Values estimated by a neural network (not simulated directly):

## indium arsenide channel with an a-Zr0.9Ga0.1O1.95 dielectric
ML-r2SCAN with hybrid band edges results
remark: a learned potential made the glass; this method failed a lab check
CBO (Zr0.9Ga0.1O1.95 relative to InAs): 2.9 eV